At the ML-DFT-r2SCAN level, Sn1 Sr2 Zn2 in C2/c shows a single-crystal elastic constant C12 of 22 GPa.

According to ML-DFT-r2SCAN, Hf8Ge3O5 in P63/mcm has an imaginary dielectric function ε2 (interband only) at 0.75 eV of 43.

According to ML-r2SCAN+rVV10 shifted to the HSE06 gap, La1 Rb2 Sc1 Se4 in P2/m has a photovoltaic efficiency limit of a 0.5 μm film from direct optical transitions of 5 %.

At the ML-r2SCAN with HSE06 band edges level, interstitial Ga in SrGa2S4 in P21/c (remark: further charges may be stable) shows a (0/1-) CTL below the CBM of 1.1 eV.

At the ML-DFT-r2SCAN level, Ca4Ti3SnC4O20 in P-1 shows a bulk modulus of 99 GPa.

At the ML-r2SCAN+rVV10 level, K4Rb2Mn3V6O21 in P-3m1 shows a single-crystal elastic constant C33 of 94 GPa.

At the ML-DFT-r2SCAN level, Si1 Ta4 in I4/mmm shows a formation energy with SOC of -0.2 eV per atom.

According to ML-DFT-r2SCAN, BaMgAg2Au4 in R-3m has a width of the hyperbolic frequency range of 0.00 eV.